Machine-learning estimates, not calculations

| Compound | System | Functional | Remark | Result |
|---|---|---|---|---|
| alpha-quartz GeO2 | single Ge vacancy next to the Li interstitial | surrogate HSE06 | shallow levels aren't counted | transition level below conduction band (+1/0) 3.39 eV |
| monoclinic HfO2 | F at an O site next to a Si atom occupying an O site | ML-predicted HSE06 | shallow levels aren't counted | ε(-1/-3) measured down from the conduction band edge 0.04 eV |
| 4H-SiC | Si_C substitution beside Li replacing a C atom | estimated HSE06 | shallow levels aren't counted | -2/-3 level below the conduction band minimum 0.43 eV |
| θ-Al2O3 | Ti in place of one Al atom beside Ba substituting for Al | estimated HSE06 | shallow levels aren't counted | transition level below conduction band (0/-1) 2.2 eV |